Estimates for ideal, clean interfaces

ML-r²SCAN+rVV10 gives Fm-3m MgSe(100) on R-3 Ba2BiSbO6(01-12) an ideal work of separation of 0.69 J m-2. ML-r²SCAN+rVV10 predicts that I-42d CuAlTe2(001) on P-3m1 SrMg2As2(10-11) has an ideal work of separation of 0.36 J m-2.